Estimates, from a fitted model

# ML-estimated thermal conductivity [W/(m K)]; ML-estimated formation enthalpy [eV atom⁻¹]
Li2PRbSe4: 1.0 -1.0
Fe2GaS4: 3.5 -0.69
BAs0.6P0.4: 270 -0.35
F24Fe5Li3Na6: 2.5 -2.8
ErH5Rb2: 2.3 -0.42
monoclinic As2O8RbV (P21/c, No. 14): 2.0 -1.8
orthorhombic MnRbSe4 (Pnma, No. 62): 0.9 -0.71
FeK2O6Se2: 2.0 -1.5
CrS2: 13 -0.76
Br5Cu2Rb: 0.72 -0.9
CsAl9O14 (P2221): 5.3 -3.4
MnO3P: 3.7 -2.4
Dy2Er2Lu2Ge6O21 (C2/m): 3.5 -2.9
CuVSeO: 1.9 -1.3
orthorhombic AlLiS2 (Pna21, No. 33): 10 -1.5
HfLi2O6Se: 3.3 -2.2
CrCsSe2: 1.4 -1.0
O7Si2Tl2: 4.2 -2.0
orthorhombic Ag2PtSe2 (Cmc21, No. 36): 0.50 -0.21
BCu3Ga3O9: 3.8 -1.8
rhombohedral Tl0.9Na0.1TbTe2 (R-3m, No. 166): 0.73 -1.2
ClCs5EuI6: 0.56 -1.9
cubic Ag3Te4V (P-43m, No. 215): 0.9 -0.17
MoO5Sr2: 1.9 -2.8